MnSr2Cl6 (space group P21/c) by ML-r2SCAN+U+rVV10 -> maximum spin moment within an atomic sphere 4.5 Bohr magnetons
Mg5In2Pd2Ru (space group C2/m) by ML-DFT (r2SCAN) -> maximum spin moment within an atomic sphere 0.6 Bohr magnetons
RuNb2Ba3O6 (space group Pm) by ML-DFT (r2SCAN) -> maximum spin moment within an atomic sphere 0.4 Bohr magnetons
Au6Mn5Mg (space group Immm) by ML-DFT (r2SCAN) -> maximum spin moment within an atomic sphere 4.3 Bohr magnetons